Machine-learning estimates for materials that may not exist (not first-principles results)

ML-r2SCAN run on Cu4BH10N3 [I213] finished: static k value = 6.8
ML-PBE0 run on Na2PbNbSi2O12P [Cc] finished: static k value = 13.1
ML-HSE06 run on C8H6MoO3 [P42/mcm] finished: static k value = 4.03
ML-r2SCAN run on AuAsP [P21/c] finished: static k value = 16.4
ML-r2SCAN run on Cu4HfS4 [I-42m] finished: static k value = 9.0
ML-r2SCAN and HSE06 run on Sn2O9P2 [Pnma] finished: static k value = 7.0
ML-r2SCANh run on Ag3MgNa2BaI9 [Imma] finished: static k value = 10.3
ML-r2SCAN run on MgZnS2 [Pmc21] finished: static k value = 7.4
ML-r2SCAN+U and HSE06 run on Sn3Cu4Co3La2O17 [P-31c] finished: static k value = 16.6
ML-r2SCAN run on Zn2Ge2AsP3 [C2] finished: static k value = 12.7
ML-r2SCAN run on Ca6CdSnB6O18 [P1] finished: static k value = 11.2
ML-r2SCAN run on CuNa4O3 [Cc] finished: static k value = 8.6
ML-r2SCAN+U and HSE06 run on NaCo(SO4)F·2H2O [P21/m] finished: static k value = 6.38
ML-r2SCAN run on Na3CuTe2 [Ibam] finished: static k value = 9.7
ML-r2SCAN run on MgLi4N2 [R-3m] finished: static k value = 11.9
ML-r2SCAN+U and HSE06 run on Ni3Co9P8O32 [P21/c] finished: static k value = 7.4